A fitted model's guesses for possibly hypothetical materials (not simulated directly):

1. orthorhombic Sr2CaEu3S6 (Immm, no. 71): ML-r²SCAN+rVV10 Debye temperature (ΘD) 323 K
2. RhNb2B6 (P6/mmm): ML-r2SCAN Debye temperature (ΘD) 802 K
3. Eu2CuMoO6 (P21/c): ML-r²SCAN+U Debye temperature (ΘD) 401 K
4. monoclinic La6C5O (C2/m, no. 12): ML-r2SCAN Debye temperature (ΘD) 312 K
5. tetragonal W5Te4 (I4/m, no. 87): ML-r2SCAN Debye temperature (ΘD) 223 K
6. tetragonal LaMn2Al2B (P4/mmm, no. 123): ML-r2SCAN Debye temperature (ΘD) 485 K
7. tetragonal HfTiGe (I4/mmm, no. 139): ML-r2SCAN Debye temperature (ΘD) 371 K
8. monoclinic Y6Ni3Ge12Pd6PtRh2 (P2/m, no. 10): ML-r2SCAN Debye temperature (ΘD) 315 K
9. HoZrZnIn (Pmmm): ML-r2SCAN Debye temperature (ΘD) 268 K
10. WCrMnAl (P4mm): ML-r2SCAN Debye temperature (ΘD) 455 K
11. orthorhombic Sc2AuY6 (Cmmm, no. 65): ML-r2SCAN Debye temperature (ΘD) 244 K
12. tetragonal Ag3SnSe4 (I-42m, no. 121): ML-r²SCAN+rVV10 Debye temperature (ΘD) 137 K
13. rhombohedral GaSi2Sb (R-3m, no. 166): ML-r²SCAN+rVV10 Debye temperature (ΘD) 363 K
14. monoclinic La3Y3Mn2C8 (C2/m, no. 12): ML-r2SCAN Debye temperature (ΘD) 380 K
15. orthorhombic Hf3Ta5Ti11C14Se2 (Pmmm, no. 47): ML-r2SCAN Debye temperature (ΘD) 566 K
16. cubic Ru2Pd2O7 (Fd-3m, no. 227): ML-r²SCAN+U Debye temperature (ΘD) 557 K